Estimated by a model fitted to DFT

Compound  Space group  Case  Functional  Remark  Result
anatase TiO2  -  one Fe atom in place of a host Ti atom in the first coordination shell of Se at a site normally held by O  ML-HSE06  shallow levels aren't counted  thermodynamic +6/+5 level above the valence band 1.01 eV
rutile SnO2  -  nearest-neighbour configuration of Mg at a site normally held by Sn and Sr on the Sn sublattice  surrogate HSE06  shallow levels aren't counted  ε(-2/-3) referenced to the valence band edge 2.17 eV
monoclinic hafnium(IV) oxide  P2₁/c  vanadium in an interstitial position next to a hafnium vacancy defect  estimated HSE06  shallow levels aren't counted  ε(+1/−1) − E_v 1.72 eV
diamond cubic elemental silicon  -  defect pair of an interstitial potassium atom and an interstitial vanadium atom  estimated HSE  shallow levels aren't counted  (0/+1) charge transition level above the VBM 1.02 eV
wurtzite ZnO  P63mc  Lu on the Zn sublattice paired with C at an interstitial site at nearest-neighbour distance  ML-predicted HSE06  shallow levels aren't counted  thermodynamic +3/+2 level above the valence band 0.41 eV
zinc-blende BAs  -  Nb at a site normally held by B next to Sb at a site normally held by B  estimated HSE06  shallow levels aren't counted  thermodynamic charge transition level (+3/+2) from the valence band 0.25 eV
c-In2O3  -  nearest-neighbor pair of a V_In vacancy and a Na atom occupying an In site  estimated HSE06  shallow levels aren't counted  E(+2/+1) − E_VBM 0.18 eV
orthorhombic Si2N2O  -  O on N's site next to Sn on Si's site  ML-predicted HSE06  shallow levels aren't counted  +1/-1 level relative to the VBM 3.2 eV
α-Al2O3  -  Sr on Al's site next to a vacancy of O  estimated HSE06  shallow levels aren't counted  ε(-1/-2) referenced to the valence band edge 7.96 eV
zinc-blende GaSb  -  Al replacing a Ga atom paired with a Be_i interstitial  surrogate HSE06  shallow levels aren't counted  transition level above valence band (+2/0) 0.35 eV
β-Si3N4  -  complex formed by a Fe interstitial defect and a vanadium interstitial defect  estimated DFT-HSE06  shallow levels aren't counted  donor level (1+/0) above Ev 3.57 eV
monoclinic ZrO2  -  interstitial Cu atom in the first coordination shell of a single Sc atom replacing Zr  surrogate HSE06  shallow levels aren't counted  ε(+1/0) − E_V 2.67 eV
zinc-blende SiGe  F-43m  Sn on Ge's site next to a vacancy of Si, an ordered alloy  ML-HSE06  shallow levels aren't counted  transition level for 0/-1 relative to the VBM 0.44 eV
α-quartz SiO2  P3221  nearest-neighbor pair of a K_i interstitial and a rhenium atom occupying a silicon site  ML-predicted HSE06  shallow levels aren't counted  ε(0/-1) above the valence band maximum 7 eV
2H-WS2  P63/mmc, #194  complex formed by Li in an interstitial position and vanadium in an interstitial position  ML-predicted HSE  shallow levels aren't counted  (0/+) donor level above the valence band 0.92 eV
cubic Y2O3  Ia-3  Zr substituting for Y directly beside one Cu atom in an interstitial position  ML-estimated HSE06  shallow levels aren't counted  ε(0/-1) referenced to the valence band edge 5.34 eV
hexagonal La2O3  P-3m1  nearest-neighbor pair of a nickel atom at an interstitial site and a zirconium atom occupying a lanthanum site  estimated HSE06  shallow levels aren't counted  +2/+1 level relative to the VBM 2.75 eV
4H-SiC  P63mc  Cu_C-Sc_Si complex  ML-predicted HSE06  shallow levels aren't counted  location of ε(0/-1) above the valence band edge 1.21 eV
crystalline InGaZnO4, with Ga and Zn ordered in rows  -  P on the Zn sublattice directly beside the Ti-on-In substitution  ML-predicted HSE06  shallow levels aren't counted  +4/+2 thermodynamic level (from VBM) 2.08 eV
wurtzite AlN  -  Se_N-Y_Al complex  ML-estimated HSE06  shallow levels aren't counted  E(+1/0) − E_VBM 5.03 eV
HfSiO4  I41/amd  carbon in place of one oxygen atom beside a silver atom occupying a silicon site  estimated HSE06  shallow levels aren't counted  (-3/-5) level measured from the valence band maximum 5.23 eV
hexagonal GaN  -  extra Ni atom between lattice sites next to Ga at an interstitial site  surrogate HSE06  shallow levels aren't counted  0/-1 level relative to the VBM 3.14 eV
diamond  -  complex of one Ni atom in an interstitial position and an interstitial Cu atom at nearest-neighbour separation  estimated HSE06  shallow levels aren't counted  (-1/-2) level measured from the valence band maximum 5.18 eV
Hf0.5Zr0.5O2 in hafnia's polar orthorhombic form, with Hf and Zr in alternate (001) planes  -  S on O's site next to Si on Hf's site  surrogate HSE06  shallow levels aren't counted  position of the +8/+6 level above the VBM 0.64 eV
β-Ga2O3  -  C_Ga substitutional defect with Sn at a site normally held by Ga as its nearest neighbour  ML-HSE06  shallow levels aren't counted  energy of the +3/+2 transition above the valence band top 0.03 eV
C-type Sc2O3  -  W on Sc's site next to Zr on Sc's site  ML-HSE06  shallow levels aren't counted  transition level above valence band (+3/+2) 2.8 eV
zinc-blende ZnSe  -  B_Zn-V_Se pair  estimated HSE06  shallow levels aren't counted  location of ε(+3/+1) above the valence band edge 1.02 eV
ZrSiO4  I41/amd  scandium in place of one zirconium atom next to an extra, interstitial fluorine atom  ML-HSE06  shallow levels aren't counted  ε(+1/0) referenced to the valence band edge 0.28 eV
rock-salt MgO  -  nearest-neighbor pair of a P_O substitution and Al at a Mg site  ML-estimated HSE06  shallow levels aren't counted  thermodynamic +1/0 level above the valence band 2.27 eV
zinc-blende InP  -  substitutional silicon on the indium sublattice beside manganese in place of one indium atom  ML-HSE06  shallow levels aren't counted  +1/0 charge-state transition energy above the VBM 0.23 eV
CuAu-I ordered InGaAs2  P-4m2  1NN complex of substitutional B on the In site with the Ga-on-As substitution, an ordered alloy  ML-HSE06  shallow levels aren't counted  energy of the 0/-1 transition above the valence band top 0.35 eV
zinc-blende GaP  F-43m  substitutional Mo on the Ga sublattice paired with Na at a Ga site  estimated HSE06  shallow levels aren't counted  -1/-2 ionization level above the VBM 1.81 eV